Surrogate-model predictions for materials that may not exist

According to ML-HSE06 with spin-orbit coupling where it matters, averaged at 300 K, over all directions, Ag2ZnGeTe2Se2 (C2) (carriers: holes) has a HSE06 mean hole effective mass mh* of 0.48 mₑ.

At the ML-r²SCAN+rVV10 level, tetragonal Ag2BeSiO4 (I-4) shows a hole effective mass mh* of 3.8 mₑ.

At the ML-r²SCAN+rVV10 level, amorphous Hf46Ni29Y25 oxide (remark: a learned potential made the glass) shows a mass per unit volume of 7.69 g/cm3.

According to ML-RPBE, the tetragonal FeCr4 (121) surface (I4/m) has an OH adsorption energy (RPBE) of -1.14 eV.

At the ML-DFT-r2SCAN level, rhombohedral Cs3Cu3P2 (R-3m) shows an optical dielectric constant of 6.32.

According to ML-DFT-r2SCAN, tetragonal NdCuFe (I4_1md) has a bulk modulus of 77 GPa.

According to ML-r²SCAN+rVV10 with HSE06 band edges, a substitutional Mg impurity at the In site in monoclinic InAl2As3 (Cc) (remark: further charges may be stable) has a charge-state transition level (0/-) referenced to the VBM of 0.04 eV.

According to ML-r²SCAN+rVV10 with HSE06 band edges, the gallium (111)/Ba2HfS4 (001) contact (remark: this method failed a lab check) has a Schottky barrier Φn of -0.47 eV.